# A fitted model's guesses for known or invented materials (not first-principles results)

ML-r2SCAN predicts that a-Hf₀.₅₁Al₀.₂₅W₀.₂₄O₂.₁₂ (remark: a learned potential made the glass) has a DC dielectric constant of 13.7.
ML-r2SCAN+rVV10 gives a-GeSbSe (atomic ratio Ge:Sb:Se = 28:38:34) (remark: a learned potential made the glass) a volumetric mass density of 5.35 g/cm^3.
ML-r2SCAN with HSE06 band edges gives the point defect Vac_O in BiTeO4 [No. 5] (at the allowed chemical potentials that minimize its formation energy) (remark: further charges may be stable) an E_form (EF at midgap) of 0.86 eV.
ML-HSE06+SOC predicts that Hg0.5625Zn0.4375S0.6875Te0.3125/In0.6875Al0.3125As on AlAs0.6875Sb0.3125(110) (remark: this method failed a lab check) has a valence band discontinuity ΔEv (positive if higher in Hg0.5625Zn0.4375S0.6875Te0.3125) of -0.26 eV.
ML-r2SCAN with HSE06 band edges predicts that Si vacancy in K2ZnIn4Si6O20 [P-1] (in the growth that favours it most) (remark: further charges may be stable) has an E_form (EF at midgap) of 6.22 eV.
ML-r2SCAN gives Mg2Cu6Ce [No. 123] a bulk modulus B of 87 GPa.
ML-r2SCAN predicts that InPd2Ca2 (20-1) [No. 15] has a workfunction of 3.29 eV.
ML-HSE06+SOC gives the In0.5625Al0.4375As0.4375P0.5625/Hg0.125Zn0.3125Mg0.5625Se heterojunction on a (001) GaAs substrate (remark: this method failed a lab check) a conduction band discontinuity ΔEc (positive if higher in Hg0.125Zn0.3125Mg0.5625Se) of -0.33 eV.
ML-r2SCAN predicts that Sr2F2In3 [No. 12] has an elastic shear modulus of 19.3 GPa.
ML-r2SCAN with HSE06's shift predicts that a-GeAsSe (atomic ratio Ge:As:Se = 26:25:49) (remark: a learned potential made the glass; this method failed a lab check) has a predicted Tauc gap of 1.29 eV.
ML-r2SCAN with HSE06 band edges predicts that the point defect Fe_i in SnFe2NiO6 [No. 58] (at the allowed chemical potentials that minimize its formation energy) (remark: further charges may be stable) has an E_form (EF at midgap) of 1.80 eV.
ML-r2SCAN predicts that Au4Sr3Si4 (103) [No. 71] has an E_surf of 0.78 J/m^2.
ML-r2SCAN predicts that GaPSe4 [No. 16] (remark: without LO-TO splitting) has a highest phonon wavenumber at q = 0 (without LO–TO splitting) of 436 cm-1.
ML-r2SCAN predicts that a-Si–Y–Sc–O–N (17.1 at.% Si, 14.6 at.% Y, 8.9 at.% Sc, 39.2 at.% O and 20.2 at.% N) (remark: a learned potential made the glass) has an energy of formation of -2.74 eV/atom.
ML-r2SCAN predicts that a-Hf19.7Nb8.2B4.9O67.2 (remark: a learned potential made the glass) has a DC dielectric constant of 17.5.
ML-r2SCAN gives ZnO(10-10) covered by NiGa an energy per unit interface area of 1.11 J/m^2.